Migration of the O interstitial in orthorhombic CuHf$_{2}$O$_{5}$ [Pnma] (ion charge: -2, path: the easiest) was studied in ML-r2SCAN on a learned potential's paths, where its migration barrier equals 1.02 eV.